Task: estimate the ML-r2SCAN with HSE06 band edges result for a Nb_Pt center in Nb2Pt3Se8 in Pbam (at the chemical potential limit most favorable to the defect) (remark: further charges may be stable).
Answer: ΔHf (EF = E_VBM + Eg/2) 0.72 eV

Task: estimate the ML-DFT-r2SCAN result for a neutral P vacancy in Ru3P2 in P-3m1 (P-rich).
Answer: E_form 3.86 eV